{"compound": "RaSb₂F₁₂", "space_group": "P1̄, no. 2", "system": "F self-interstitial (Fᵢ)", "method": "ML-HSE", "remark": "further charges may be stable", "(+/0) CTL above the VBM [eV]": 1.7}
{"compound": "SrCuSF", "space_group": "P4/nmm, no. 129", "system": "F vacancy defect (VF)", "method": "ML-r2SCAN with HSE06 band edges", "remark": "further charges may be stable", "(+/0) CTL above the VBM [eV]": 2.1}
{"compound": "strontium stannate", "space_group": "R3̄, no. 148", "system": "La-on-Sr substitution (LaSr)", "method": "ML-r2SCAN with HSE06 band edges", "remark": "further charges may be stable", "(+/0) CTL above the VBM [eV]": 4.4}
{"compound": "BeBr2", "space_group": "Ibam", "system": "Br vacancy", "method": "ML-HSE", "remark": "further charges may be stable", "(+/0) CTL above the VBM [eV]": 3.4}